Estimated by a model fitted to DFT

ML-estimated r2SCAN+rVV10 gives Al (001) on Sb$_{2}$O$_{3}$ (100) (remark: this method failed a lab check: a work of adhesion's change between two substrates) a work of separation of 0.3 J/m². ML-estimated r2SCAN+rVV10 predicts that Ni$_{3}$S$_{2}$ (10$\bar{1}$1)/TmTl (110) has a work of separation of 2.1 J/m².